{"compound": "cesium octafluororhenate(VII) (CsReF₈)", "space_group": "P4/nmm", "system": "F-site vacancy (V_F)", "method": "ML-DD-RSH-CAM", "remark": "further charges may be stable", "(+/0) CTL above the VBM [eV]": 4.08}